{"compound": "tantalum rhodium magnesium nitride Ta2Rh2MgN", "space_group": "I-42d, tetragonal", "method": "ML-r²SCAN", "elastic stiffness C66 [GPa]": 101.0}
{"compound": "titanium strontium carbide Ti3Sr3C", "space_group": "Fd-3m, cubic", "method": "ML-r²SCAN", "vib. free energy (200 K) [meV atom⁻¹]": 6.5}
{"compound": "gadolinium antimonide Gd2Sb", "space_group": "I4/mmm, tetragonal", "method": "ML-r²SCAN", "energy change from FM to the most stable non-FM ordering [meV per magnetic atom]": 25}
{"compound": "Hg16O15Te", "space_group": "Cm, monoclinic", "method": "ML-HSE06+D3", "predicted fundamental gap including spin–orbit effects [eV]": 0.92}
{"compound": "Na2CaP2O7", "space_group": "C2/c", "method": "ML-r2SCAN shifted to the HSE06 gap", "limiting efficiency of a 0.5-micrometre-thick solar cell based on the direct absorption spectrum [%]": 0.0}
{"compound": "TiAl (001)/Ni (100) interface", "method": "ML-r2SCAN+rVV10", "interfacial contact potential [eV]": -0.39}
{"compound": "strontium lanthanum tungsten oxide SrLa2WO7", "space_group": "P21/c, monoclinic", "method": "ML-r²SCAN", "elastic stiffness C12 [GPa]": 74}
{"compound": "zinc calcium tin nitride Zn2Ca4Sn3N2", "space_group": "I4/mmm, tetragonal", "method": "ML-r2SCAN+rVV10", "smallest eigenvalue of the unscreened plasma frequency tensor [eV]": 0.74}